crystal; functional; remark; result
P-4m2 InGaAs2(100) [zincblende (110)] on I4/mmm K2HgO2(001); ML-r2SCAN+rVV10 with HSE06 band edges; -; Ev(InGaAs2) - Ev(K2HgO2) -0.08 eV
Fm-3m KCl(110) on C2/m Ga4GeO8(001); ML-r2SCAN+rVV10 with HSE06 band edges; -; Ev(KCl) - Ev(Ga4GeO8) 0.13 eV
cubic lead sulfide (100) on top of cubic hafnium oxide (110); ML-r2SCAN+rVV10 with HSE06 band edges; -; Ev(PbS) - Ev(HfO2) 2.57 eV
rhombohedral RbLuO2(0001) on top of tetragonal copper indium diselenide (101); ML-r2SCAN+rVV10 with HSE06 band edges; -; Ev(RbLuO2) - Ev(CuInSe2) 0.16 eV
tetragonal barium triselenide (001) on top of orthorhombic disilicon dinitride oxide (110); ML-r2SCAN+rVV10 with HSE06 band edges; -; Ev(BaSe3) - Ev(Si2N2O) 1.09 eV
F-43m GaSb(110) on Pbam Bi2Al4O9(010); ML-r2SCAN+rVV10 with HSE06 band edges; -; Ev(GaSb) - Ev(Bi2Al4O9) 2.90 eV
P2/c ZnWO4(010) on P-3m1 CaMg2N2(10-11), fit 2; ML-r2SCAN+rVV10 with HSE06 band edges; -; Ev(ZnWO4) - Ev(CaMg2N2) -3.39 eV
rhombohedral indium fluoride (10-14) on top of monoclinic arsenic telluride (001); ML-r2SCAN+rVV10 with HSE06 band edges; -; Ev(InF3) - Ev(As2Te3) -5.18 eV
tetragonal InGaSb2(100) [zincblende (110)] on top of tetragonal InGaAs2(112) [zincblende (110)]; ML-r2SCAN+rVV10 with HSE06 band edges; -; Ev(InGaSb2) - Ev(InGaAs2) 0.37 eV
anosovite-type tantalum(V) nitride (110) on top of tetragonal barium titanate (100); ML-r2SCAN+rVV10 with HSE06 band edges; -; Ev(Ta3N5) - Ev(BaTiO3) 1.59 eV
orthorhombic V2MoO8(010) on top of trigonal InSiTe3(0001); ML-r2SCAN+rVV10 with HSE06 band edges; -; Ev(V2MoO8) - Ev(InSiTe3) -1.83 eV
cubic lithium bromide (110) on top of zircon-type hafnium silicate (101); ML-r2SCAN+rVV10 with HSE06 band edges; -; Ev(LiBr) - Ev(HfSiO4) 1.39 eV
Fm-3m BaTe(100) on Pmc21 ScAlN2(010) [wurtzite (10-10)]; ML-r2SCAN+rVV10 with HSE06 band edges; -; Ev(BaTe) - Ev(ScAlN2) 0.34 eV
cubic aluminum arsenide (110) on top of cubic ruthenium monosilicide (110); ML-r2SCAN+rVV10 with HSE06 band edges; -; Ev(AlAs) - Ev(RuSi) -0.96 eV
R-3m CdCN2(01-12) on P-4m2 InGaAs2(001) [zincblende (100)], fit 4; ML-r2SCAN+rVV10 with HSE06 band edges; -; Ev(CdCN2) - Ev(InGaAs2) -1.51 eV
orthorhombic ruthenium diphosphide (001) on top of hexagonal zinc oxide (10-10); ML-r2SCAN+rVV10 with HSE06 band edges; -; Ev(RuP2) - Ev(ZnO) 2.02 eV
cubic zinc sulfide (110) on top of trirutile-type magnesium tantalate (101); ML-r2SCAN+rVV10 with HSE06 band edges; -; Ev(ZnS) - Ev(MgTa2O6) 1.70 eV
polar orthorhombic zirconia(110) on top of M-GdNbO4(010); ML-r2SCAN+rVV10 with HSE06 band edges; 4f levels left out; Ev(ZrO2) - Ev(GdNbO4) 0.74 eV
monoclinic Ba3As14(011) on top of orthorhombic SrCaSi(001); ML-r2SCAN+rVV10 with HSE06 band edges; -; Ev(Ba3As14) - Ev(SrCaSi) -1.07 eV
antifluorite sodium telluride (110) on top of cubic TiPtSn(110); ML-r2SCAN+rVV10 with HSE06 band edges; -; Ev(Na2Te) - Ev(TiPtSn) -1.91 eV
orthorhombic lanthanum ferrite (100) on top of Hg2NF(001) [I41/amd]; ML-r2SCAN+rVV10 with HSE06 band edges; -; Ev(LaFeO3) - Ev(Hg2NF) -0.47 eV
cubic lanthanum hafnate (110) on top of trigonal tin disulfide (0001); ML-r2SCAN+rVV10 with HSE06 band edges; -; Ev(La2Hf2O7) - Ev(SnS2) 0.61 eV
cubic barium selenide (100) on top of benitoite-type BaTiSi3O9(0001); ML-r2SCAN+rVV10 with HSE06 band edges; -; Ev(BaSe) - Ev(BaTiSi3O9) 2.30 eV
trigonal hafnium diselenide (0001) on top of silica(001) [P41212]; ML-r2SCAN+rVV10 with HSE06 band edges; -; Ev(HfSe2) - Ev(SiO2) 3.48 eV
trigonal hafnium diselenide (0001) on top of trigonal barium zincate (10-10); ML-r2SCAN+rVV10 with HSE06 band edges; -; Ev(HfSe2) - Ev(BaZnO2) 0.66 eV
Cmcm Ta3N5(110) on I-42d CuInS2(110); ML-r2SCAN+rVV10 with HSE06 band edges; -; Ev(Ta3N5) - Ev(CuInS2) -0.98 eV
Th3P4-type Th3Sb4(110) on top of α-CaF2(110); ML-r2SCAN+rVV10 with HSE06 band edges; -; Ev(Th3Sb4) - Ev(CaF2) 6.35 eV
monoclinic zinc metasilicate (110) on top of cubic ceria(111); ML-r2SCAN+rVV10 with HSE06 band edges; -; Ev(ZnSiO3) - Ev(CeO2) -0.55 eV
hafnium oxide (010) [Pbca] on top of zircon-type hafnium silicate (100); ML-r2SCAN+rVV10 with HSE06 band edges; -; Ev(HfO2) - Ev(HfSiO4) 0.24 eV
P-3m1 Er2O2Se(0001) on Pm-3m BaSnO3(100); ML-r2SCAN+rVV10 with HSE06 band edges; 4f levels left out; Ev(Er2O2Se) - Ev(BaSnO3) 2.40 eV
P4/mbm RbAlF4(001) on R-3c NdAlO3(01-12); ML-r2SCAN+rVV10 with HSE06 band edges; 4f levels left out; Ev(RbAlF4) - Ev(NdAlO3) -3.65 eV
tetragonal tin(IV) fluoride (001) on top of hexagonal indium nitride (11-20); ML-r2SCAN+rVV10 with HSE06 band edges; -; Ev(SnF4) - Ev(InN) -4.71 eV